# Estimates from a network trained on simulations

Formula; Symmetry; Theory; Estimated E_gap [eV]
Mo2AlB6; P6/mmm, #191; ML-DFT-r2SCAN; 0.00